Estimated by a model fitted to DFT

Calculations on TaSi$_2$ (0001)/YH$_2$ (111) with surrogate r2SCAN+rVV10 yield an interfacial work of separation of 2.43 J/m2. With surrogate r2SCAN+rVV10, we obtain for Co$_2$FeAl (100)/SrHfO$_3$ (010) (remark: this method failed a lab check: work of separation) an interfacial work of separation of 2.77 J/m2.